Estimates for ideal, clean interfaces

ML-estimated r2SCAN+rVV10 gives VB (111) with a NiAl (110) overlayer a work of separation of 3.63 J/m². ML-estimated r2SCAN+rVV10 gives BaTe (100) with a SrIn2P2 (0001) overlayer a work of separation of 0.77 J/m². ML-estimated r2SCAN+rVV10 predicts that YF3 (010) with a LiZn (110) overlayer (remark: this method failed a lab check: work of separation) has a work of separation of 0.71 J/m². ML-estimated r2SCAN+rVV10 gives Lu (0001) with a Pt2B (10-10) overlayer a work of separation of 4.67 J/m². ML-estimated r2SCAN+rVV10 gives Ba2PCl (10-14) with a Te2SO7 (010) overlayer a work of separation of 0.5 J/m². ML-estimated r2SCAN+rVV10 gives YGe3 (001) with a W2B (211) overlayer a work of separation of 3.26 J/m². ML-estimated r2SCAN+rVV10 gives Nb3B4 (001) with a Hf2S (10-12) overlayer a work of separation of 4.39 J/m². ML-estimated r2SCAN+rVV10 predicts that Sb2Te2Se (0001) with a HfW2 (111) overlayer (remark: this method failed a lab check: work of separation) has a work of separation of 2.67 J/m². ML-estimated r2SCAN+rVV10 predicts that P63/mmc Cd(0001) on P63/mmc Lu(0001) has a work of separation of 2.17 J/m². ML-estimated r2SCAN+rVV10 predicts that HfB2 (0001) with a Pd (110) overlayer has a work of separation of 5.78 J/m². ML-estimated r2SCAN+rVV10 gives CuPd (110) on top of LiF (001) (remark: this method failed a lab check: a work of adhesion's change between two substrates) a work of separation of 0.44 J/m². ML-estimated r2SCAN+rVV10 predicts that AuI (001) with a BaPd (010) overlayer (remark: this method failed a lab check: work of separation) has a work of separation of 1.26 J/m². ML-estimated r2SCAN+rVV10 predicts that Bi2Te3 (0001) with an Y2C (10-14) overlayer (remark: this method failed a lab check: work of separation) has a work of separation of 1.95 J/m². ML-estimated r2SCAN+rVV10 gives Ta3B2 (100) with a NbAs (101) overlayer a work of separation of 3.71 J/m². ML-estimated r2SCAN+rVV10 predicts that Ni3Ge (111) with a ZrB2 (0001) overlayer has a work of separation of 4.75 J/m². ML-estimated r2SCAN+rVV10 gives RhSi (100) with a NbIr3 (110) overlayer a work of separation of 4.49 J/m². ML-estimated r2SCAN+rVV10 predicts that Ca2Al2O5 (010) with a Ta5Ge3 (110) overlayer (remark: this method failed a lab check: work of separation) has a work of separation of 2.41 J/m². ML-estimated r2SCAN+rVV10 gives Al(111) on Ta2O5(100) (B-type pentoxide structure) (remark: this method failed a lab check: a work of adhesion's change between two substrates) a work of separation of 0.97 J/m². ML-estimated r2SCAN+rVV10 gives t-ZrO2 (101) with a Nb6C5 (11-1) overlayer (remark: this method failed a lab check: work of separation) a work of separation of 2 J/m². ML-estimated r2SCAN+rVV10 predicts that Ti5Si4 (100) with a Pt2Te3 (0001) overlayer has a work of separation of 1.73 J/m². ML-estimated r2SCAN+rVV10 predicts that P-3m1 Ti2O(10-10) on Fddd TiGe2(111) has a work of separation of 3.67 J/m². ML-estimated r2SCAN+rVV10 gives YP (100) with a Fe (110) overlayer a work of separation of 2.37 J/m². ML-estimated r2SCAN+rVV10 gives Hf5Al3N (10-10) with a SrMg (110) overlayer a work of separation of 2.01 J/m². ML-estimated r2SCAN+rVV10 predicts that TiAl (101) on top of Y2SiO5 (−111) (remark: this method failed a lab check: a work of adhesion's change between two substrates) has a work of separation of 1.47 J/m².